Surrogate-model predictions

formula, system, method, result
ZnO, complex of F incorporated on the O sublattice and Sb incorporated on the Zn sublattice (FO–SbZn), surrogate HSE06, binding energy (positive if they attract) (between neutral defects) 0.24 eV
sinoite (Si2N2O), complex of F incorporated on the O sublattice and Ti incorporated on the Si sublattice (FO–TiSi), estimated HSE06, binding energy (positive if they attract) (F_O(-1) + Ti_Si(-2) → F_O–Ti_Si(-3)) -0.19 eV